ML estimates for materials that may not exist (not first-principles results)

ML-r2SCAN run on FeMnSi₂ (#123) (remark: without LO-TO splitting) finished: top zone-centre optical mode = 427 cm⁻¹